crystal	method	remark	work of adhesion (limited to the metal's work of cohesion) [J/m²]
N-ended ε-Fe2N-type Ta2N(−12−11) covered by Mo(110)	ML-r²SCAN+rVV10	this method failed a lab check	4.4
matlockite-type BiOCl(001) covered by Sb(0001)	ML-r²SCAN+rVV10	this method failed a lab check	0.25
ruthenium diboride-type RuB2(210) covered by Au(001)	ML-r²SCAN+rVV10	this method failed a lab check	2.7
orthorhombic perovskite-type LaInO3(001) covered by AgMg(110)	ML-r²SCAN+rVV10	this method failed a lab check	1.6
molybdenum disilicide-type WSi2(001) covered by Ir(111)	ML-r²SCAN+rVV10	this method failed a lab check	4.9
rutile-type OsO2(101) covered by Mo(110)	ML-r²SCAN+rVV10	this method failed a lab check	4.3
litharge-type PbO(001) covered by RuAl(110)	ML-r²SCAN+rVV10	this method failed a lab check	0.9
Sr-ended orthorhombic perovskite-type SrZrO3(101) covered by Sc(0001)	ML-r²SCAN+rVV10	this method failed a lab check	1.6
orthorhombic perovskite-type CaTiO3(100) covered by Ag(111)	ML-r²SCAN+rVV10	this method failed a lab check	0.7
Pt(111) on TiSi(001) (FeB structure)	ML-r²SCAN+rVV10	this method failed a lab check	4.3
spinel-type MgAl2O4(001) covered by K(110)	ML-r²SCAN+rVV10	this method failed a lab check	0.22
orthorhombic perovskite-type LaInO3(010) covered by Ca(001)	ML-r²SCAN+rVV10	this method failed a lab check	1.2